Estimates for ideal, clean interfaces

estimated r2SCAN+rVV10 predicts that a film of hexagonal AlB2(10-12) on fcc Al(100) has a work of separation of 2.05 J/m².
estimated r2SCAN+rVV10 gives a film of hexagonal NbAu2(10-10) on cubic Si(110) (remark: this method failed a lab check: work of separation) a work of separation of 3.47 J/m².
estimated r2SCAN+rVV10 predicts that Cmce Bi2TeO6(010) on Pmc21 AlInN2(010) [wurtzite (10-10)] has a work of separation of 1.53 J/m².
estimated r2SCAN+rVV10 predicts that a film of cubic YMg(110) on cubic MgS(100) (remark: this method failed a lab check: work of separation) has a work of separation of 1.02 J/m².
estimated r2SCAN+rVV10 predicts that CoAl(110) deposited on LiTaO3(10−10) (lithium niobate type) (remark: this method failed a lab check: a work of adhesion's change between two substrates) has a work of separation of 1.35 J/m².
estimated r2SCAN+rVV10 predicts that a film of rhombohedral PdCoO2(01-15) on orthorhombic SrCaGe(001) (remark: this method failed a lab check: work of separation) has a work of separation of 2.37 J/m².
estimated r2SCAN+rVV10 gives a film of cubic SrS(100) on orthorhombic KAs(001) a work of separation of 0.28 J/m².
estimated r2SCAN+rVV10 gives a film of antiperovskite Ti3InN(100) on orthorhombic Sb2Se3(101) (remark: this method failed a lab check: work of separation) a work of separation of 2.09 J/m².